These calculated values have been blurred a little, so none is exact.

Checked the approximate r2SCAN+rVV10 with HSE06 band edges hole barrier from the lower sheet into the upper for a PdS2/PtTeS van der Waals heterostructure (remark: this method failed a lab check: barrier for holes) and got -0.15 eV.
Result for a PbFI/MoTe2 van der Waals heterostructure (remark: this method failed a lab check: barrier for holes), approximate r2SCAN+rVV10 with HSE06 band edges level, hole barrier from the lower sheet into the upper: about 1.74 eV.
At the approximate r2SCAN+rVV10 with HSE06 band edges level, the hole barrier from the lower sheet into the upper for a SnSe2/GaTe van der Waals heterostructure (remark: this method failed a lab check: barrier for holes) is 0.52 eV.
According to approximate r2SCAN+rVV10 with HSE06 band edges, the hole barrier from the lower sheet into the upper for an InOBr/In2Se3-tet van der Waals heterostructure (remark: this method failed a lab check: barrier for holes) equals about 2.5 eV.
Evaluating the hole barrier from the lower sheet into the upper for ZnPS3 on WSe2 (remark: this method failed a lab check: barrier for holes) with approximate r2SCAN+rVV10 with HSE06 band edges gives 1.5 eV.
For the hole barrier from the lower sheet into the upper for a SnSe2/Sb2Te2Se van der Waals heterostructure (remark: unreliable, as it has next to no gap; this method failed a lab check: barrier for holes), the approximate r2SCAN+rVV10 with HSE06 band edges value is about 1.30 eV.
The approximate r2SCAN+rVV10 with HSE06 band edges number for the hole barrier from the lower sheet into the upper of a ZrSeS/MoTeSe van der Waals heterostructure (remark: this method failed a lab check: barrier for holes) is about 0.2 eV.
For Mo0.75W0.25Te2 on GaS (remark: this method failed a lab check: barrier for holes), the hole barrier from the lower sheet into the upper at the approximate r2SCAN+rVV10 with HSE06 band edges level of theory is -1.69 eV.
The approximate r2SCAN+rVV10 with HSE06 band edges prediction for the hole barrier from the lower sheet into the upper of a MoS2/WSe2 van der Waals heterostructure (remark: this method failed a lab check: barrier for holes) is about 1.20 eV.
